Output of a DFT surrogate for known or invented materials (not simulated directly).

At the ML-r²SCAN level, Mo$_2$Rh$_6$Pt (C2/m) shows a room-temperature resistivity of 30.7 μΩ cm. At the ML-r²SCAN level, RuSnAl (Cmcm) shows a room-temperature resistivity of 21.1 μΩ cm. At the ML-PBEsol level, Hf$_2$CoSb$_7$C$_2$ (Cmm2) shows a room-temperature resistivity of 38.1 μΩ cm. At the ML-r²SCAN level, NdSe (Fm-3m) shows a room-temperature resistivity of 27.4 μΩ cm.